Estimated by a model fitted to DFT

formula  space group  case  theory  remark  result
bixbyite Y2O3  -  0 state of interstitially diffusing Ti  ML-r2SCAN  -  hopping barrier for long-range diffusion 1.54 eV
tungstenite (WS2)  P63/mmc  Mg on W's site next to Re on W's site  surrogate HSE06  shallow levels aren't counted  ε(-1/-2) referenced to the valence band edge 0.61 eV
4H-SiC  -  Te-on-Si substitution with As occupying one C site as its nearest neighbour  ML-estimated HSE06  -  binding energy (positive if they attract) (As_C(+1) + Te_Si(0) → As_C–Te_Si(+1)) 0.29 eV
β-Ga2O3  -  complex of B at a Ga site and a F_i interstitial  estimated HSE06  -  binding energy at E_F = the host's own trapped hole's level 0.63 eV
c-BN  -  complex of an As_N substitution and K substituting for B  surrogate HSE06  shallow levels aren't counted  distance of the +4/+2 level below the conduction band 5.76 eV
rhombohedral LiTaO3  -  interstitial Y atom with charge +3  ML-predicted r2SCAN  -  hopping barrier for long-range diffusion 2.42 eV
monoclinic ZrO2  P21/c  K on Zr's site next to W on Zr's site  surrogate HSE06  -  pair binding energy (K_Zr(-3) + W_Zr(+1) → K_Zr–W_Zr(-2)) 0.94 eV
corundum (Al2O3)  -  nearest-neighbor pair of a F_i interstitial and carbon substituting for aluminum  estimated HSE06  -  binding energy of the neutral pair 4.78 eV
diamond  -  As on C's site next to In on C's site  estimated HSE06  -  complex binding energy with E_F at mid-gap -0.53 eV
α-quartz GeO2  P3121  Se_O substitutional defect in the first coordination shell of an empty Ge lattice site  ML-HSE06  -  neutral-state association energy 5.09 eV
rutile SnO2  -  one O atom in an interstitial position in the first coordination shell of Mg on the Sn sublattice  ML-predicted HSE06  shallow levels aren't counted  ε(-1/-2) measured down from the conduction band edge 0.67 eV
zinc-blende GaAs  -  F on As's site next to Re on Ga's site  estimated HSE06  shallow levels aren't counted  +2/+1 level relative to the VBM 0.56 eV